ML estimates

Crystal, Functional, Interfacial energy [J/m²]
Nb3Sn contact to GaN(0001), ML-r²SCAN, 0.60
HfRu contact to β-Ga2O3(100), ML-r²SCAN, -1.83
Zr2Si contact to AlN(000-1), ML-r²SCAN, 1.97
NbRh3 contact to AlP(001), ML-r²SCAN, 0.47
LaSe contact to ZnTe(110), ML-r²SCAN, -0.16
HfMo2 contact to ZnO(000-1), ML-r²SCAN, -3.87
MoNi4 contact to GaN(000-1), ML-r²SCAN, 2.14
Sc3Si5 contact to c-BN(110), ML-r²SCAN, 2.81
ZrW2 contact to BeTe(110), ML-r²SCAN, 0.79
"MgPd on Si(001), with segregated As", ML-r²SCAN, 0.60
V2AlC on GaAs(110), ML-r²SCAN, 0.75
YGa on diamond(001), ML-r²SCAN, 3.39
Ru on CdS(000-1), ML-r²SCAN, 1.16
ScGe contact to BeTe(110), ML-r²SCAN, -0.14
Zr contact to GaSb(110), ML-r²SCAN, -0.83
LaPb3 contact to 6H-SiC(0001), ML-r²SCAN, 1.51